| Crystal | Space group | Case | Method | Unrelaxed E_form [eV] |
|---|---|---|---|---|
| Al3FeHf4 | I4/mmm | neutral vacant aluminum site, aluminum chemical potential at its upper limit | ML-DFT-r2SCAN | 2.30 |
| As2Se3 (arsenic triselenide) | Pnma | neutral vacant arsenic site, arsenic chemical potential at its upper limit | ML-r²SCAN+rVV10 | 2.52 |
| InTiLa | I4/mmm | neutral vacant titanium site, titanium chemical potential at its upper limit | ML-DFT-r2SCAN | 1.73 |
| La2ZnOsO6 | P21/c | neutral Zn vacancy, Zn-rich | ML-DFT-r2SCAN | 3.57 |
| CeNbO4 (cerium niobate) | P21/c | neutral vacant niobium site, niobium chemical potential at its upper limit | ML-DFT-r2SCAN | 13.8 |
| cubic boron nitride | - | neutral vacant boron site, boron chemical potential at its upper limit | ML-DFT-r2SCAN | 9.4 |
| CaB2S4 | Cc | neutral vacant boron site, boron chemical potential at its upper limit | ML-DFT-r2SCAN | 4.84 |
| K2ZnSe2O6 | R-3m | neutral vacant selenium site, selenium chemical potential at its upper limit | ML-DFT-r2SCAN | 8.1 |
| Pd2ScC | Fm-3m | neutral vacant carbon site, carbon chemical potential at its upper limit | ML-DFT-r2SCAN | 0.55 |
| ZrNpN3 | R-3c | neutral Zr vacancy, Zr-rich | ML-DFT-r2SCAN | 13.4 |
| AlAs3O9 | C2/c | neutral O vacancy, O-rich | ML-DFT-r2SCAN | 2.74 |
| MnFe6Co | R-3m | neutral Fe vacancy, Fe-rich | ML-DFT-r2SCAN | 1.98 |
| Bi3Zr5 | P63/mcm | neutral vacant bismuth site, bismuth chemical potential at its upper limit | ML-DFT-r2SCAN | 3.48 |
| Ca6Ga7 | R-3m | neutral Ca vacancy, Ca-rich | ML-DFT-r2SCAN | 1.75 |
| GaNi6O8 | Fm-3m | neutral vacant nickel site, nickel chemical potential at its upper limit | ML-DFT-r2SCAN | 3.16 |
| Ti3Se4 | C2/m | neutral Se vacancy, Se-rich | ML-r²SCAN+rVV10 | 4.10 |
| Hf2GeSi | Amm2 | neutral Hf vacancy, Hf-rich | ML-DFT-r2SCAN | 2.82 |
| Ti4La | I4/mmm | neutral vacant titanium site, titanium chemical potential at its upper limit | ML-DFT-r2SCAN | 1.81 |
| Rh2BaAs2 | C2/c | neutral vacant arsenic site, arsenic chemical potential at its upper limit | ML-DFT-r2SCAN | 3.56 |
| ZrMoSb2 | P4/mmm | neutral Sb vacancy, Sb-rich | ML-DFT-r2SCAN | 2.14 |
| NiMnAs | Pnma | neutral vacant arsenic site, arsenic chemical potential at its upper limit | ML-DFT-r2SCAN | 2.30 |
| FeAl3 (iron trialuminide) | Pnma | neutral vacant aluminum site, aluminum chemical potential at its upper limit | ML-DFT-r2SCAN | 2.72 |
| Zr2CuBa | Cmcm | neutral vacant barium site, barium chemical potential at its upper limit | ML-DFT-r2SCAN | 2.09 |
| Pb2CoIn2Zn7Li8 | R3 | neutral vacant lead site, lead chemical potential at its upper limit | ML-DFT-r2SCAN | 1.60 |
| Ni2Zr3Si3 | Cmcm | neutral vacant silicon site, silicon chemical potential at its upper limit | ML-DFT-r2SCAN | 3.75 |
| C4H20MnN4Te2 | C2/c | neutral vacant tellurium site, tellurium chemical potential at its upper limit | ML-r²SCAN+rVV10 | 1.37 |
| InNi3C | Pm-3m | neutral C vacancy, C-rich | ML-DFT-r2SCAN | 0.396 |
| SnRe5B2 | I4/mcm | neutral vacant rhenium site, rhenium chemical potential at its upper limit | ML-DFT-r2SCAN | 1.37 |
| TaO2 | C2/m | neutral O vacancy, O-rich | ML-r²SCAN+rVV10 | 6.3 |
| BaAl2O4 (barium aluminate) | P21/c | neutral vacant barium site, barium chemical potential at its upper limit | ML-DFT-r2SCAN | 11.9 |
| BAlAs2 | P3 | neutral Al vacancy, Al-rich | ML-r²SCAN+rVV10 | 4.42 |
| Sb2PSe2 | C2/m | neutral vacant selenium site, selenium chemical potential at its upper limit | ML-r²SCAN+rVV10 | 1.94 |